Estimates, from a fitted model

For each compound: ML-estimated Debye temperature [kelvins]; ML-estimated atomic volume [Å³/atom]; ML-estimated room-temperature thermal conductivity [W/(m K)]; ML-estimated melting point T_m [K]
NdGePt 237, 21.2, 6.2, 1842
La3As6Au20 163, 19.35, 11.3, 1209
strontium iridium germanide (SrIr2Ge2) 282, 18.74, 26.8, 1891
Al1.84Mn1.16 513, 14.17, 12.4, 1417
Na2La2Ge3O10 (I4/mmm, tetragonal) 466, 12.81, 2.52, 1567
Hf0.15Ta0.85 intermetallic 241, 18.77, 28.4, 2837
CsC3O3 265, 15.37, 2.07, 756
Rb5As2Au 137, 37.5, 0.68, 952
Sb2S5 207, 24.7, 1.70, 681
Ce5Sn2Al 187, 30.2, 1.07, 1485
InSbSe3 175, 26.4, 0.69, 922
Mg3Sb0.2487Sn0.2487Bi1.4925Te0.01 187, 27.0, 1.12, 1060
Na1.14Mg1.83B1.422Al3.318Si1.23O12 639, 11.44, 2.52, 1637
Sr(SbS2)2 215, 25.7, 0.96, 958
LaSn12Ir4 233, 22.7, 5.9, 1420
N0.9V0.1B2 1081, 8.13, 38.5, 2035
Ca2Co13Pd6 intermetallic (C2/m, monoclinic) 349, 13.96, 27.5, 1468
V0.679Ni0.291Sb2 270, 20.7, 3.22, 1114
LaBiAsO 209, 23.6, 4.00, 1479
Cu3W intermetallic 328, 12.83, 26.8, 1447
ytterbium scandium antimonide (YbScSb) 236, 25.7, 4.31, 1911
Tb2Mo3ICl9 167, 26.7, 1.09, 878
barium osmium arsenide (BaOs2As2) 251, 21.3, 10.5, 1851
hafnium platinum oxide (Hf4Pt2O) 205, 16.86, 2.19, 2189
zirconium ruthenium rhodium phosphide (Zr1.04Ru0.81Rh0.25P0.9) 357, 15.34, 5.8, 2144
lanthanum cobalt carbide (LaCoC2) 446, 13.84, 6.1, 1853
cesium gallium arsenide (Cs3Ga3As4) 179, 31.6, 1.45, 1124
Pr(P3Nb)4 518, 16.43, 5.00, 1704
copper iridium antimonide (Cu3IrSb) (P213, cubic) 248, 14.55, 8.5, 1215
AuAlCu2 257, 13.64, 113, 1237
GdNi4C 348, 12.47, 16.8, 1628
manganese hydride (MnH4) 537, 7.07, 8.6, 708